Machine-learning estimates, not calculations

zinc-blende ZnSe, titanium–copper complex (Ti_Zn–Cu_i) by ML-predicted hybrid DFT (HSE06) -> Eb (energy released on pairing) for neutral defects 0.41 eV
diamond-cubic germanium [Fd-3m], carbon–copper complex (C_i–Cu_i) by ML-hybrid DFT (HSE06) -> Eb (energy released on pairing) for (C_i-Cu_i)• from C_i× + Cu_i• 0.65 eV
IGZO [P2/m], beryllium–cadmium complex (Be_Zn–Cd_In), ordered alloy phase by ML-estimated hybrid DFT (HSE06) -> Eb (energy released on pairing) for neutral defects 0.23 eV
cuprite dicopper oxide, carbon–vacancy complex (C_O–V_Cu) by estimated hybrid DFT (HSE06) -> Eb (energy released on pairing) for (C_O-V_Cu)′ from C_O× + V_Cu′ 0.54 eV
α-quartz silicon dioxide, carbon–scandium complex (C_Si–Sc_Si) by ML-predicted hybrid DFT (HSE06) -> Eb (energy released on pairing) for (C_Si-Sc_Si)′ from C_Si× + Sc_Si′ 0.73 eV
rhombohedral lanthanum aluminum oxide, gallium–magnesium complex (Ga_La–Mg_Al) by ML-hybrid DFT (HSE06) -> Eb (energy released on pairing) for neutral defects 0.62 eV
carbon [Fd-3m], germanium–beryllium complex (Ge_C–Be_i) by estimated hybrid DFT (HSE06) -> Eb (energy released on pairing) for (Ge_C-Be_i)× from Ge_C× + Be_i× 0.07 eV
wurtzite gallium(III) nitride [P63mc], hafnium–vacancy complex (Hf_Ga–V_N) by surrogate hybrid DFT (HSE06) -> Eb (energy released on pairing) for (Hf_Ga-V_N)•• from Hf_Ga• + V_N• -0.57 eV